Predictions of a model fitted to DFT for materials that may not exist:

amorphous In70Ag27Zn3 oxide by ML-r²SCAN+rVV10 (remark: a learned potential made the glass) → mean bond length 2.228 Å